Formula, Space group, Theory, Elastic constant (C12) [GPa]
HfZrRh2, Amm2, ML-r2SCAN, 155
CrMnF6, R3m, ML-r2SCAN+U, 8
SrSc₂Ti₃Pt₆, #166, ML-r2SCAN, 101
YAgGe₂Te₄, #160, ML-r2SCAN+rVV10, 31
Fr₃Eu₂Mn₅H₁₈, #51, ML-r2SCAN, 14
Sm₃Er₃Ti₂, #99, ML-r2SCAN, 22
Ba₃Zr₂Al₇W, #187, ML-r2SCAN, 38
CaSc4Cd5, P4/mmm, ML-r2SCAN, 53
Sn2TeSe, P21, ML-r2SCAN+rVV10, 16
VPd₃Ga₂, #123, ML-r2SCAN, 115
V₄Mo₂O₁₃, #1, ML-r2SCAN+U, 44
NdSe₂, #129, ML-r2SCAN, 61
SrVS₃, #9, ML-r2SCAN, 26
Y₄Pt₂Ce₅, #10, ML-r2SCAN, 30
GdGaH₆, #4, ML-r2SCAN, 28
CoZr₆At₁₅, #229, ML-r2SCAN+rVV10, 9
CuInSeS, #160, ML-r2SCAN, 53
Mg₅Sb₄Bi, #123, ML-r2SCAN, 40
Ti₃Mn, #71, ML-r2SCAN, 87
YPPtSi₂, #119, ML-r2SCAN, 83
Zr₂RhBe, #123, ML-r2SCAN, 119
PdMgAu₂Sn₂, #164, ML-r2SCAN, 94
Ta₂MoSi₆, #21, ML-r2SCAN, 86
DyRh₂Sn₂, #47, ML-r2SCAN, 89